Estimated by a model fitted to DFT

At the surrogate r2SCAN+rVV10 level, MgSc2S4(100) [Fd-3m] on Ag2ZnSnS4(001) [I-42m] shows a work of separation of 0.54 J/m^2.
According to surrogate r2SCAN+rVV10, NdMg2(110) [Fd-3m] on BaSnO3(110) [Pm-3m] (remark: this method failed a lab check: work of separation) has a work of separation of 3.33 J/m^2.
At the surrogate r2SCAN+rVV10 level, Fd-3m Fe3O4(100) on Fm-3m Fe3Al(100) shows a work of separation of 3.45 J/m^2.
According to surrogate r2SCAN+rVV10, LaNi2(100) [Fd-3m] on SrTe(100) [Fm-3m] (remark: this method failed a lab check: work of separation) has a work of separation of 0.94 J/m^2.
According to surrogate r2SCAN+rVV10, V2B3(111) [Cmcm] on Ag(110) [Fm-3m] has a work of separation of 2.23 J/m^2.
At the surrogate r2SCAN+rVV10 level, Ru(0001) bonded to N-terminated Ta2N(0001) (remark: this method has passed no lab check, and failed one on pairs that react) shows a work of separation of 2.92 J/m^2.
At the surrogate r2SCAN+rVV10 level, P4mm BaTiO3(210) on Pnnm InS(010) shows a work of separation of 1.18 J/m^2.
At the surrogate r2SCAN+rVV10 level, Nb2AlC(0001) [P63/mmc] on SrZrN2(10-14) [R-3m] (remark: this method failed a lab check: work of separation) shows a work of separation of 1.85 J/m^2.
According to surrogate r2SCAN+rVV10, HfN(100) [Fm-3m] on WN(10-12) [P-6m2] has a work of separation of 2.99 J/m^2.
According to surrogate r2SCAN+rVV10, MnGa(001) [P4/mmm] on NaBr(100) [Fm-3m] (remark: this method failed a lab check: work of separation) has a work of separation of 0.37 J/m^2.
At the surrogate r2SCAN+rVV10 level, Ir(001) bonded to Mo2C(110) (remark: this method has passed no lab check, and failed one on pairs that react) shows a work of separation of 5.4 J/m^2.
According to surrogate r2SCAN+rVV10, In(101) [I4/mmm] on V3Ge(100) [Pm-3n] has a work of separation of 2.4 J/m^2.